Rough figures, taken from calculations and perturbed at random.

The approximate hybrid DFT (HSE06) value of the pair binding energy for neutral pair from neutral constituents (positive means attraction) for the fluorine–fluorine complex (F_O–F_O) in α-quartz germanium dioxide (P3121) is 2.6 eV.
For the pair binding energy for neutral pair from neutral constituents (positive means attraction) for As on N's site next to Sc on Ga's site in wurtzite GaN (P63mc), the approximate hybrid DFT (HSE06) value is -0.13 eV.
We report the approximate DFT (r2SCAN) (2-/0) transition level above the valence band for the fluorine–fluorine complex (F_O–F_O) in α-quartz germanium dioxide (P3121) as 4.4 eV.
Modelling phosphorus substituted for germanium or silicon at the interface of Si0.5Ge0.5 grown on Si(110) (1.19×10¹⁴/cm²) (remark: the alloy is an ordered stand-in) with approximate DFT (r2SCAN), one finds that the solute segregation energy ΔE_seg referenced to a bulk-like site in Si is about 0.0 eV.
For the bulk-to-site segregation energy for a-Ti0.50Si0.50/Si interface model 11 with As_Si in plane 4 (site 1, 4 Si in the first shell), the approximate r²SCAN (VASP, relaxed, k points: 6) value is about -0.3 eV.
Approximate DFT (r2SCAN) predicts the highest transition-state energy among solute hops for diffusion of the Nb_Ta-V_Ta complex in cubic Ta (tantalum) (Im-3m, bcc) to be about 0.48 eV.
If you need the segregation energy from bulk Si0.5Ge0.5 for phosphorus substituted for germanium or silicon at the interface of Si0.5Ge0.5 grown on Si(110) (0.6×10¹⁴/cm²) (remark: the alloy is an ordered stand-in), approximate DFT (r2SCAN) gives about 0.0 eV.
What does approximate HSE06 + SOC give for the conduction-band edge of In0.5Al0.3125Ga0.1875As above that of InP of the InP–In0.5Al0.3125Ga0.1875As heterointerface grown on InP(001)? 0.11 eV.
